I4/mmm MoSi2(110) on Fm-3m PbF2(111), fit 3 by ML-r²SCAN+rVV10 with HSE06 band edges (remark: this method failed a lab check) → n-type Schottky barrier height 1.72 eV
BC<sub>9</sub>Li<sub>2</sub> (No. 38) by ML-r2SCAN → intrinsic resistivity at 300 K 6.3 μΩ-cm